Surrogate-model predictions

compound & functional & remark & result \\
\hline
Li(110) on Al2O3(01−12) (corundum structure) & ML-r2SCAN+rVV10 & this method failed a lab check: a work of adhesion's change between two substrates & work of interfacial separation per unit area 1.22 J/m^2 \\
CoAl(110) grown on AgInTe$_{2}$(110) & ML-r2SCAN+rVV10 & this method failed a lab check: work of separation & interface separation energy 1.55 J/m^2 \\
Pm-3m NbIr3(100) on Fd-3m HfW2(110) & ML-r2SCAN+rVV10 & - & interface separation energy 5.74 J/m^2 \\
Pm-3m ScPt(110) on Imma Ca3GeO(121) & ML-r2SCAN+rVV10 & this method failed a lab check: work of separation & interface separation energy 1.22 J/m^2 \\
Pn-3m SiC2N4(111) on Fm-3m K2Se(111) & ML-r2SCAN+rVV10 & - & interface separation energy 0.99 J/m^2 \\
F-43m BP(100) on F-43m SiC(110) & ML-r2SCAN+rVV10 & - & interface separation energy 3.78 J/m^2 \\
P63/mmc SrCuAs(11-20) on P-3m1 MgI2(0001) & ML-r2SCAN+rVV10 & - & interface separation energy 0.29 J/m^2 \\
SrTiO$_{3}$(100) grown on CoAsS(010) & ML-r2SCAN+rVV10 & - & interface separation energy 0.8 J/m^2 \\
NbGa$_{3}$(001) grown on CdP$_{2}$(100) & ML-r2SCAN+rVV10 & this method failed a lab check: work of separation & interface separation energy 1.43 J/m^2 \\
ScNi$_{2}$(111) grown on Pm(0001) & ML-r2SCAN+rVV10 & - & interface separation energy 3.24 J/m^2 \\
CoSi$_{2}$(111) grown on Ho(0001) & ML-r2SCAN+rVV10 & - & interface separation energy 4.15 J/m^2 \\
V$_{5}$Si$_{3}$(101) grown on Ta$_{2}$Te$_{3}$(20-1) & ML-r2SCAN+rVV10 & - & interface separation energy 1.46 J/m^2 \\
CoPt(100) grown on MgF$_{2}$(110) & ML-r2SCAN+rVV10 & this method failed a lab check: work of separation & interface separation energy 0.62 J/m^2 \\